tetragonal Bi8Zn3MgSr4O20 (#81) by ML-r2SCAN => mean electron mass 0.9 m_e
Cs3MnSc3S8 (R-3m) by ML-r2SCAN+rVV10 => mean electron mass 1.0 m_e
rhombohedral Y2OSeF2 (#166) by ML-r2SCAN => mean electron mass 1.2 m_e
Sr2MgNiTeS6O2 (R-3c) by ML-HSE06 with spin-orbit coupling where it matters, over all directions => mean electron mass 1.4 m_e
orthorhombic SnAg2PBr5Cl4 (#26) by ML-r2SCAN+rVV10 => mean electron mass 1.3 m_e
monoclinic Pb4Cu10ZnO12 (#3) by ML-r2SCAN+U => mean electron mass 1.0 m_e
orthorhombic InHg2KS4 (#23) by ML-r2SCAN+rVV10 => mean electron mass 0.3 m_e
TiSi4SnO12 (I-42d) by ML-HSE06 with spin-orbit coupling where it matters => mean electron mass 7 m_e
monoclinic C8Mn10O8 (#14) by ML-r2SCAN+rVV10 => mean electron mass 3 m_e
tetragonal Zr3SiSn3Pd2O18 (#123) by ML-r2SCAN+rVV10 => mean electron mass 0.8 m_e
Cs2ReICl5 (I4mm) by ML-r2SCAN+rVV10 => mean electron mass 4 m_e
trigonal V2Cu4O9 (#165) by ML-r2SCAN => mean electron mass 4 m_e
monoclinic CoKCsCl4 (#11) by ML-r2SCAN+U+rVV10 => mean electron mass 33 m_e
K2HfTe3O12 (P21/m) by ML-r2SCAN => mean electron mass 0.5 m_e
monoclinic Cd16Zn8As8I21Cl3 (#6) by ML-r2SCAN+rVV10 => mean electron mass 0.21 m_e
triclinic Mg2Ca2Rb4Cs4Sb4As3 (#2) by ML-r2SCAN+rVV10 => mean electron mass 0.7 m_e
triclinic AgTlSb2Te2O12 (#1) by ML-r2SCAN => mean electron mass 0.5 m_e
orthorhombic La2Pb2O7 (#46) by ML-r2SCAN => mean electron mass 0.4 m_e
monoclinic Cs2TeO2Cl4 (#12) by ML-r2SCAN => mean electron mass 1.0 m_e
monoclinic C7H3InN4 (#14) by ML-r2SCAN+rVV10 => mean electron mass 5 m_e
monoclinic PbVO5As (#15) by ML-r2SCAN+U => mean electron mass 2.7 m_e
rhombohedral Be2Y2SiB28C (#166) by ML-r2SCAN => mean electron mass 0.4 m_e
CsPbGaTe3 (Cmcm) by ML-r2SCAN => mean electron mass 0.24 m_e
HgCd(SCN)4 (I-4) by ML-r2SCAN => mean electron mass 1.7 m_e
triclinic Sr12As3PN4 (#2) by ML-r2SCAN, without spin-orbit coupling, over all directions => mean electron mass 0.26 m_e
triclinic In2Hf3Ge3Te12S2 (#2) by ML-r2SCAN, over all directions => mean electron mass 0.5 m_e
cubic Tl4Th3PuK8Br24 (#198) by ML-r2SCAN+U+rVV10 => mean electron mass 39 m_e
monoclinic PbCdLi2Se2S2 (#8) by ML-r2SCAN => mean electron mass 0.23 m_e
Ba5Cr8Mn4O21 (I4/m) by ML-r2SCAN+U => mean electron mass 5 m_e
monoclinic MnCsH3 (#15) by ML-r2SCAN+U => mean electron mass 1.7 m_e
orthorhombic WHfLi2N4 (#31) by ML-r2SCAN => mean electron mass 1.3 m_e
LiCo3Fe7GeO16 (R3m) by ML-r2SCAN+U => mean electron mass 2.1 m_e